Approximate values from a learned model for possibly hypothetical materials.

ML-hybrid DFT (HSE06) run on germanium-silicon-tellurium-selenium glass (24 at.% Ge, 10 at.% Si, 57 at.% Te and 9 at.% Se) (remark: a learned potential made the glass) finished: estimated E_gap (excl. tail states) = 1.42 eV